* trigonal Ag2Ga12Al3La [P-3m1, No. 164]: ML-r2SCAN meta-GGA states at the Fermi level 0.353 per eV per atom
* tetragonal In2ZnSr3 [P4/mmm, No. 123]: ML-r2SCAN meta-GGA states at the Fermi level 0.574 per eV per atom
* orthorhombic CoBaSi2 [C2221, No. 20]: ML-r2SCAN meta-GGA states at the Fermi level 0.364 per eV per atom
* tetragonal Y2LaH6 [I4/mmm, No. 139]: ML-r2SCAN meta-GGA states at the Fermi level 0.208 per eV per atom
* TaCu6Hg7WAu3 [P-31m]: ML-r2SCAN meta-GGA states at the Fermi level 0.375 per eV per atom
* NdHf5Y4 [Pm]: ML-r2SCAN meta-GGA states at the Fermi level 0.93 per eV per atom
* tetragonal CoCrBaP2 [I-4m2, No. 119]: ML-r2SCAN meta-GGA states at the Fermi level 0.393 per eV per atom
* hexagonal RhV3Nb2 [P63/mmc, No. 194]: ML-r2SCAN meta-GGA states at the Fermi level 0.94 per eV per atom